Surrogate-model predictions

Crystal, Method, Ideal work of separation [J/m^2]
tetragonal CuInS2(110) grown on cubic KMgF3(110), ML-predicted r2SCAN+rVV10, 0.82
orthorhombic LaAsTe(100) grown on hexagonal ZnO(10-10), ML-predicted r2SCAN+rVV10, 1.16